Properties predicted by machine learning for materials that may not exist:

We ran ML-DFT (r2SCAN) on Cs3RbCd2Pb2 (Pm) and found that its electronic permittivity by r2SCAN is 9.8.
When cobalt antimony sulfide (C2/m) is calculated with ML-hybrid DFT (HSE06), the electronic permittivity is 17.8.
When CaSn(CO₃)₂ (P6₃/mmc) is calculated with ML-DFT (r2SCAN), the electronic permittivity by r2SCAN is 3.18.
We ran ML-hybrid DFT (HSE06) on CdSiF6 (R-3) and found that its electronic permittivity is 2.05.